# Machine-learning estimates

1. C9H12N2O2S in P2_1, #4: ML-r2SCAN+rVV10 predicted direct band gap 3.86 eV
2. ordered ZnGaTe1.5Se0.5 in C2, #5: ML-r2SCAN band gap Eg neglecting spin-orbit coupling (r2SCAN) 1.29 eV